Estimates for ideal, clean interfaces

Crystal & Method & Remark & Interfacial work of separation [J m-2] \\
\hline
rhombohedral RbSmO2(10-11) with a monoclinic HgCdO2(11-1) overlayer & estimated r²SCAN+rVV10 & - & 0.91 \\
Fd-3m LaRh2(111) on Fd-3m LuIr2(111) & estimated r²SCAN+rVV10 & - & 3.95 \\
cubic HfRu(111) with a hexagonal Ti2GaC(0001) overlayer & estimated r²SCAN+rVV10 & - & 4.66 \\
hexagonal Ti3Al(10-10) with a hexagonal NiAs(10-11) overlayer & estimated r²SCAN+rVV10 & - & 3.97 \\
Rh(001)/Li3PO4(110) & estimated r²SCAN+rVV10 & this method failed a lab check: a work of adhesion's change between two substrates & 0.69 \\
Pmmn RuB2(100) on P6/mmm HfB2(0001) & estimated r²SCAN+rVV10 & - & 5.16 \\
rhombohedral GeTe(11-20) with a monoclinic Cu6Sn5(001) overlayer & estimated r²SCAN+rVV10 & this method failed a lab check: work of separation & 1.08 \\
tetragonal CuMnAs(100) with an orthorhombic BiTi8O7(010) overlayer & estimated r²SCAN+rVV10 & - & 1.89 \\
tetragonal PbF4(001) with a hexagonal WB2(10-12) overlayer & estimated r²SCAN+rVV10 & this method failed a lab check: work of separation & 3.52 \\
orthorhombic FeAl6(001) with a cubic Ba3SnO(111) overlayer & estimated r²SCAN+rVV10 & - & 1.7 \\
Ru(0001) on Al-ended Ti3AlC2(0001) (312 MAX structure) & estimated r²SCAN+rVV10 & this method has passed no lab check, and failed one on pairs that react & 4.5 \\
cubic MgAu(100) with a W(100) [Pm-3n] overlayer & estimated r²SCAN+rVV10 & - & 3.44 \\